ML estimates for known or invented materials.

AlO3Sb (space group P-1) | ML-r²SCAN+rVV10 | formation energy per atom -2.38 eV atom⁻¹
K2LaPaTe4 (space group P2/m) | ML-r²SCAN+rVV10 | formation energy per atom -1.43 eV atom⁻¹
intermetallic Ga12Fe6CuPb3 (space group P31m) | ML-DFT-r2SCAN | formation energy per atom 0.04 eV atom⁻¹
zirconium germanide ZrGe3 (space group Cmcm) | ML-r²SCAN+rVV10 | formation energy per atom -0.43 eV atom⁻¹
PPd6Rb2Ru3Ta5 (space group Cm) | ML-DFT-r2SCAN | formation energy per atom -0.36 eV atom⁻¹
intermetallic ScTiNi2Pt4 (space group I4/mmm) | ML-DFT-r2SCAN | formation energy per atom -0.86 eV atom⁻¹
strontium zinc plutonium nitride SrZnPu2N4 (space group Cmcm) | ML-DFT-r2SCAN | formation energy per atom -1.17 eV atom⁻¹
calcium gallium arsenide CaGaAs (space group I4/mcm) | ML-r²SCAN+rVV10 | formation energy per atom -0.88 eV atom⁻¹